Wherever a method is named below, the value is a machine-learned estimate of what it would give, not a calculation or measurement. Some random noise has been added.

The ML-r2SCAN prediction for the best-site segregation energy (interface minus semiconductor interior) of one P atom in place of a host Si atom sitting between the PdCu3 film and the Si(111) surface (remark: an idealized interface) is -0.9 eV.
For the Gd (hcp)/Si(001) heterointerface hosting Cl at an interstitial site (remark: an idealized interface), the ML-r2SCAN energy of segregation (dopant at the optimal interface site minus dopant in the semiconductor) is -6.3 eV.
Note that the ML-r2SCAN segregation energy for the Fe_i defect sitting between the amorphous Al0.6Ti0.4O1.7 film and the Si(001) surface (remark: an idealized interface; a learned potential made the glass) is -0.21 eV.
For the interface segregation energy (lowest-energy interface site minus semiconductor bulk site) for the Ge-on-Si substitution at the buried interface of Ni3Sb (relaxed from COD 1537947)-covered Si(111) (remark: an idealized interface), the ML-r2SCAN value is 0.1 eV.
Turning to Mg occupying one Si site at the Mo (bcc)/Si(001) interface (remark: an idealized interface), the ML-r2SCAN segregation energy (minimum dopant energy over interface sites minus its energy within the semiconductor) amounts to -2.3 eV.
The ML-r2SCAN prediction for the bulk-to-interface transfer energy (dopant energy at the best interface site minus that in the semiconductor) of the Bi-on-Si substitution at the plane of contact between Hf4CuSi4 and Si(110) (remark: an idealized interface) is -1.7 eV.
The entry for an extra Li atom between lattice sites at the interface of Si(111) with an overlayer of Zr2Cu (remark: an idealized interface) records the ML-r2SCAN segregation energy per dopant atom as -0.7 eV.
